K₂SnAsH in P2₁/m, no. 11, hydrogen vacancy / ML-hybrid DFT (HSE06) (remark: further charges may be stable) / transition level ε(+1/0) measured from the VBM 0.63 eV
CdGa₄Sb₄Se in R3m, no. 160, silicon-on-gallium substitution / ML-hybrid DFT (HSE06) (remark: further charges may be stable) / transition level ε(+1/0) measured from the VBM 0.81 eV